# Neural-network predictions for possibly hypothetical materials (not simulated directly)

formula	space group	system	method	remark	result
SiO2	C2/c	interstitial N	an ML model of the study of a defect (r²SCAN, against HSE06's band edges)	further charges may be stable	E_form (mid-gap Fermi level, growth conditions favoring the defect) 6.0 eV
Dy4Cr6Si3O30	Cmm2	-	ML-HSE06	-	ion-clamped dielectric constant 3.2
rhombohedral CdCN2 (11-20)/tetragonal TeO2 (101) heterojunction	-	-	ML-r²SCAN+rVV10 with HSE06 band edges	-	VBM of CdCN2 relative to TeO2 1.4 eV
C34H22F4	P-1	-	ML-r²SCAN+rVV10	-	effective mass (holes) 5 m0
Ti8N5 (001) surface	P-4m2	-	ML-RPBE	-	Ead of H using RPBE -0.6 eV
YAg2CrSe4	P2/m	-	ML-r2SCAN	-	ΔHf -0.9 eV per atom
BaSi4Ga	P6/mmm	-	ML-r2SCAN	-	ΔHf -0.2 eV per atom
YMg4SiAu4	P213	-	ML-r2SCAN	-	bulk elastic modulus 85 GPa